hexagonal Ti4TcB10OsPt2 [P63mc, No. 186] was studied in ML-r2SCAN, where its predicted E_gap equals 0.00 eV.
Within ML-r2SCAN+rVV10, triclinic BaPaBr6 [P-1, No. 2] is found to have a CBM effective mass of 13.3 m_0.
orthorhombic LiAl2TaN4 [Pmn21, No. 31] was studied in ML-HSE06, where its predicted E_gap equals 4.83 eV.
orthorhombic Mg3TaWReB4 [Pmn21, No. 31] was studied in ML-r2SCAN, where its B_0 equals 161 GPa.
Within ML-r2SCAN+rVV10, C15H13SrO5 [P1] is found to have a CBM effective mass of 7.7 m_0.
Within ML-HSE06+SOC, the Zn0.0625Cd0.9375Te/InSb interface, coherently strained to (110)-oriented Al0.75Ga0.25Sb (remark: this method failed a lab check) is found to have a conduction band discontinuity ΔE_c (positive if higher in the second layer) of -0.29 eV.
triclinic Be8Zn7B2RhS19 [P-1, No. 2] was studied in ML-r2SCAN, where its static dielectric constant ε_0 equals 8.7.
triclinic Na3Al2GaC6N12 [P1, No. 1] was studied in ML-r2SCAN (remark: without LO-TO splitting), where its highest Γ-point phonon frequency equals 2315 cm⁻¹.